# Machine-learning estimates for real and hypothetical materials (not calculations)

When a tetragonal AgYTe₂ (101)/cubic GaAs (111)A junction, coincidence cell 2 is calculated with ML-r²SCAN+rVV10, the dipole-induced potential shift at the interface is 0.29 eV.
We ran ML-r2SCAN on Ca₄Fe₂Co₆Ge₃C₃ (space group No. 119) and found that its T_vis of a 10 nm film is 28.5 %.